Surrogate-model predictions for possibly hypothetical materials:

## AuOF3 in P41
ML-r2SCAN+U results
remark: without LO-TO splitting
ω_max(Γ): 1161 cm⁻¹

## monoclinic Ca₂Hf₃O₈ in No. 12
ML-HSEsol results
remark: without LO-TO splitting
ω_max(Γ): 685 cm⁻¹

## monoclinic Sr₂V₂O₇(O₂) in No. 15
ML-DFT-r2SCAN results
remark: without LO-TO splitting
ω_max(Γ): 1159 cm⁻¹

## tetragonal PuGeO₄ in No. 141
ML-DFT-HSE06 results
remark: without LO-TO splitting
ω_max(Γ): 841 cm⁻¹

## monoclinic Ba₂HfZrSe₈ in No. 11
ML-r2SCAN+rVV10 results
remark: without LO-TO splitting
ω_max(Γ): 284 cm⁻¹

## triclinic Ge₄Te₆As₄S₇ in No. 1
ML-r2SCAN+rVV10 results
remark: without LO-TO splitting
ω_max(Γ): 394 cm⁻¹

## Ni31GeO32 in Pm-3m
ML-r2SCAN+U results
remark: without LO-TO splitting
ω_max(Γ): 597 cm⁻¹

## triclinic K₃PuNpBiS₆ in No. 2
ML-r2SCAN+rVV10 results
remark: without LO-TO splitting
ω_max(Γ): 276 cm⁻¹

## rhombohedral YMoS₃ in No. 148
ML-DFT-r2SCAN results
remark: without LO-TO splitting
ω_max(Γ): 350 cm⁻¹

## Sr10V4In3Sb3O28 in C2/m
ML-r2SCAN+U results
remark: without LO-TO splitting
ω_max(Γ): 795 cm⁻¹

## cubic Na₈HfSb₄ in No. 227
ML-r2SCAN+rVV10 results
remark: without LO-TO splitting
ω_max(Γ): 221 cm⁻¹

## orthorhombic ZnPbHf₂S₆ in No. 31
ML-HSEsol results
remark: without LO-TO splitting
ω_max(Γ): 392 cm⁻¹